Estimated by a model fitted to DFT

| Formula | Space group | Case | Method | Remark | Result |
|---|---|---|---|---|---|
| 4H-silicon carbide | P6₃mc, #186 | Ge_Si–F_Si pair | ML-HSE06 | shallow levels aren't counted | transition level above valence band (+3/+2) 0.33 eV |
| Y2O3 | Ia-3 | Hf migration by the interstitial mechanism, bixbyite, charge +4 | surrogate HSE06 | - | migration barrier 2.06 eV |
| rhombohedral lanthanum aluminate | - | V_Al–Ti_Al pair | ML-HSE06 | - | binding energy (positive if they attract) (Ti_Al(+1) + v_Al(+1) → Ti_Al–v_Al(+2)) 0.18 eV |
| C54 titanium disilicide | Fddd, #70 | diffusion of titanium-site oxygen via titanium vacancies | surrogate r2SCAN | - | migration barrier 4.35 eV |